Estimates from a network trained on simulations (not simulated directly)

| crystal | space group | system | functional | remark | result |
|---|---|---|---|---|---|
| NiAl(110) on X2 oxyorthosilicate-type Y2SiO5(001) | - | - | ML-r2SCAN+rVV10 | this method failed a lab check | work of separation 1.10 J/m² |
| monoclinic N10 Nb4 Zn2 Zr9 | Pm | - | ML-r²SCAN | - | shear modulus 128 GPa |
| orthorhombic Cd2GeAs4(100)/orthorhombic Ta3N5(001) stack | - | - | ML-r2SCAN+rVV10 | this method failed a lab check | work of separation 0.87 J/m² |
| P63/mmc NiSb(10-11) on Cmcm YGe3(001) | - | - | ML-r2SCAN+rVV10 | this method failed a lab check | work of separation 2.35 J/m² |
| a-SiO2/a-HfO2 (oxide layer: 75% Y + 25% Ag) | - | - | ML-r²SCAN | a learned potential made the glass; this method failed a lab check; the HfO2 is largely crystalline | threshold shift -0.705 V |
| AlP0.75Sb0.25–Al0.625Ga0.375As0.5625P0.4375 heterointerface, pseudomorphic on GaAs(001) | - | - | ML-HSE06 + SOC | this method failed a lab check | hole barrier from the first layer into the second 0.16 eV |
| Ir(La) alloy at 900 K | - | - | ML-r²SCAN | - | free energy of segregation to grain boundaries -2.18 eV |
| orthorhombic S2 Tm3 | Pnma | - | ML-r²SCAN | - | plasma frequency 2.13 eV |
| cubic TiW(100) [bcc (100)]/trigonal ZrTe2(0001) stack | - | - | ML-r2SCAN+rVV10 | this method failed a lab check | work of separation 1.72 J/m² |
| orthorhombic La2 Mn3 O9 | Pca2_1 | (1 1 0) facet | ML-r²SCAN | - | ionization energy 5.43 eV |
| Al0.75Ga0.25As–CdS heterointerface, pseudomorphic on GaAs(001) | - | - | ML-HSE06 + SOC | this method failed a lab check | electron barrier from the first layer into the second -1.00 eV |
| amorphous Ge10Se64Te26 | - | - | an ML model of a learned potential | - | density 4.57 g/cm³ |
| CrPd6Te2 | I4mm | - | ML-r²SCAN | - | energy of formation -0.24 eV/atom |
| MgPdAg2 | P4/mmm | - | ML-GGA-PBEsol | - | energy of formation -0.29 eV/atom |
| YPb3/CdSe(000-1) | - | - | ML-r2SCAN with HSE06 band edges | this method failed a lab check | electron barrier -0.24 eV |
| monolayer MoS2 on Cu(100) | - | - | ML-r2SCAN+rVV10 | - | unrelaxed work of separation 1.12 J/m² |
| trigonal MgCl2(0001)/orthorhombic CdP2(100) heterojunction | - | - | ML-r2SCAN+rVV10 with HSE06 band edges | - | valence offset (film less substrate) -4.33 eV |
| bilayer NiI2 | - | - | ML-r2SCAN+rVV10 | this method failed a lab check | work of separation 0.228 J/m² |
| monoclinic C1 La6 Sn1 Zn1 | P2/m | (1 0 2) facet | ML-r²SCAN | - | work function 2.77 eV |
| SnB4Se4 | I-4 | - | ML-HSEsol | - | static permittivity 10.3 |
| Fm-3m ZrN(100) on Pna21 MgSiN2(100) | - | - | ML-r2SCAN+rVV10 with HSE06 band edges | this method failed a lab check | electron barrier 2.64 eV |
| triclinic As2 O8 Sr1 V1 | P-1 | - | ML-HSE | - | predicted band gap 3.19 eV |
| cubic Co1 La2 Mn5 P14 | F-43m | - | ML-r²SCAN | - | predicted band gap 0.00 eV |
| orthorhombic Al1 Ba2 O6 Os1 | Pmn2_1 | - | ML-r²SCAN | - | static permittivity 21.1 |